ML-r²SCAN+rVV10 predicts that amorphous germanium-selenium-sulfur (21 at.% Ge, 65 at.% Se and 14 at.% S) (remark: a learned potential made the glass) has an elastic modulus (E) of 12.4 GPa.

ML-r²SCAN+U gives BaMn(SeO₄)₂ (Pm, no. 6) a G of 21.6 GPa.

ML-HSE06 gives TlNaS (P3m1, no. 156) an electronic contribution to the dielectric constant of 6.33.

ML-r²SCAN+U gives CaWPdGeO6 (R3) a formation energy from the elements of -2.02 eV per atom.

an ML model of a learned potential gives amorphous La0.57Si0.39Al0.04O1.233N0.308 a dens. of 5.05 g/cc.

ML-r²SCAN+rVV10 with HSE06 band edges predicts that Na(110)/orthorhombic perovskite-structured NaTaO₃(120) has a Schottky barrier to the conduction band of -0.39 eV.

ML-HSE06 gives Y₃ScTi₃O₁₂ (Pc, no. 7) an estimated E_gap of 4.75 eV.

ML-r²SCAN+rVV10 gives a-Al₂₃.₅Si₁₇.₇O₃₄.₇N₂₄.₁ (remark: a learned potential made the glass) a dens. of 2.98 g/cc.

ML-r²SCAN+rVV10 gives PbHfCl₆ (R-3, no. 148) (remark: without LO-TO splitting) a maximum zone-center phonon frequency (no LO-TO splitting) of 318 cm^-1.

ML-r²SCAN+rVV10 predicts that amorphous Sb31Ga21Ge42S6 (remark: a learned potential made the glass) has an elastic modulus (E) of 60 GPa.

ML-HSE06 predicts that La₃InSb (Fmmm, no. 69) has an estimated E_gap of 0.00 eV.

ML-r²SCAN+rVV10 predicts that a-In₁₃.₄Al₁₀.₇Sn₈.₁Ga₆.₁O₆₁.₆ (remark: a learned potential made the glass) has an energy of formation from the elements of -2.18 eV per atom.

ML-r²SCAN+rVV10 with HSE06 band edges predicts that Fe substituting for Mg (Fe_Mg) in Mg₂CdZnSe₄ (I-42m, no. 121) (at the defect's most favorable μ limit) (remark: further charges may be stable) has a formation energy with the Fermi level at midgap of 0.26 eV.

ML-r2SCAN predicts that Mg₅Al₆O₁₄ (P-1, no. 2) (temperature: 300 K) has a k_L (no isotope scattering) of 14.3 W m-1 K-1.

ML-r²SCAN+rVV10 gives CaSc2YSb4 (P2/m) a B_0 of 60 GPa.

ML-r2SCAN gives cobalt-lead-boron amorphous alloy (69 at.% Co, 10 at.% Pb and 21 at.% B) (remark: a learned potential made the glass) an energy of formation from the elements of 0.13 eV per atom.